# Predictions of a model fitted to DFT for known or invented materials (not calculations)

Formula	Space group	System	Method	Remark	Result
PbGa24Si7C8N24	#8	-	ML-HSE	-	estimated band gap 3.19 eV
Sc2MgS4	#62	lithium incorporated on the magnesium sublattice, growth conditions giving the lowest defect formation energy	ML-r2SCAN with HSE06 band edges	further charges may be stable	formation energy with Fermi level in mid gap 0.07 eV
Ca2In/SiGe(110) Schottky junction	-	-	ML-r2SCAN with HSE06 band edges	this method failed a lab check	electron barrier 0.67 eV
Na3Y2TiTe6	C2/m	-	ML-r2SCAN+rVV10	-	mean electron mass 2.05 electron masses
Y0.91Mg0.09O1.455 glass	-	-	ML-r2SCAN+rVV10	a learned potential made the glass	formation energy -3.72 eV/atom
Ta3Mn6V2MoPd2(1 0 0)	#2	-	ML-r²SCAN	-	surface energy 2.32 J/m²
amorphous B0.6Nd0.4O1.5 on GaN	-	-	ML-r2SCAN with hybrid band edges	a learned potential made the glass; this method failed a lab check; 4f levels left out	electron barrier 2.89 eV
Sr(001) on NbB(010) (CrB structure)	-	-	ML-r2SCAN+rVV10	this method failed a lab check	work of separation 1.55 J/m²
Al(111) bonded to WSi2(101)	-	-	ML-r2SCAN+rVV10	this method failed a lab check	work of separation 2.41 J/m²
bcc Ta	-	single copper impurity atom	ML-r²SCAN	-	heat of solution from its element 0.69 eV
Sc11Ga20WO48	F222	-	ML-r²SCAN	-	bulk modulus 193 GPa
Ga(010) bonded to Ti-terminated TiB2(0001)	-	-	ML-r2SCAN+rVV10	this method failed a lab check	work of separation 3.80 J/m²
Fe(110) deposited on AlGaN2(010) [wurtzite (10-10)]	-	-	ML-r2SCAN+rVV10 with HSE06 band edges	this method failed a lab check	electron barrier 1.94 eV
Y6AuTe3Se2	#12	-	ML-r2SCAN+rVV10	-	plasma frequency 2.44 eV
CaCN2	#166	temperature: 300	ML-r²SCAN	-	mean lattice thermal conductivity with one isotope of each element at 300 K by the Boltzmann equation in r2SCAN 15.1 W/(m K)
HfO2-La2O3-SrO-Nb2O5 glass (19.5 mol% SrO, 12.8 mol% La2O3 and 9.1 mol% Nb2O5, balance HfO2)	-	-	ML-r2SCAN with HSE06's shift	a learned potential made the glass; this method failed a lab check	estimated Tauc gap 4.74 eV
two-layer ZrTeSe	-	-	ML-r2SCAN+rVV10	this method failed a lab check	work of separation 0.295 J/m²
sillenite Bi12TiO20	-	-	ML-HSE	-	estimated band gap 3.49 eV
YMoSbO6	#18	-	ML-r2SCAN+U+rVV10 and HSE06	-	electronic permittivity 4.21
Li2MgGeS4	#14	-	ML-r²SCAN	-	electronic permittivity 4.07
PdAs2(110) deposited on LaOS(110), fit 3	-	-	ML-r2SCAN+rVV10 with HSE06 band edges	this method failed a lab check	electron barrier 2.08 eV
Nb2O5-HfO2 glass (48.1 mol% Nb2O5, balance HfO2)	-	-	ML-r2SCAN with HSE06's shift	a learned potential made the glass; this method failed a lab check	estimated Tauc gap 4.26 eV
Ta2O5-SiO2-SrO glass (35.2 mol% SiO2 and 4.8 mol% SrO, balance Ta2O5)	-	-	ML-r2SCAN+rVV10	a learned potential made the glass	density 6.30 g/cm³
V2NiH6	#12	-	ML-r²SCAN	-	bulk modulus 101 GPa